ML-r²SCAN gives Pd12Ca3Ge [#123] a resistivity scaling figure of merit ρλ for the best axis of 15.4 ×10⁻¹⁶ Ω m².

ML-r²SCAN gives ordered Zr0.5Ti2.5N [#156] a resistivity scaling figure of merit ρλ for the best axis of 16.0 ×10⁻¹⁶ Ω m².

ML-r²SCAN+rVV10 gives ZnMnSn2N4 [I-4] a resistivity scaling figure of merit ρλ for the best axis of 412 ×10⁻¹⁶ Ω m².

ML-r²SCAN gives Ba5Si4 [#12] a resistivity scaling figure of merit ρλ for the best axis of 72 ×10⁻¹⁶ Ω m².

ML-r²SCAN gives Ga3Ir2Sr4 [#12] a resistivity scaling figure of merit ρλ for the best axis of 19.4 ×10⁻¹⁶ Ω m².

ML-r²SCAN predicts that LiLa2H8 [#123] has a resistivity scaling figure of merit ρλ for the best axis of 26.9 ×10⁻¹⁶ Ω m².

ML-r²SCAN predicts that GaCu5Ag4 [#2] has a resistivity scaling figure of merit ρλ for the best axis of 9.1 ×10⁻¹⁶ Ω m².

ML-r²SCAN gives Rh6Cr5As [#71] a resistivity scaling figure of merit ρλ for the best axis of 14.9 ×10⁻¹⁶ Ω m².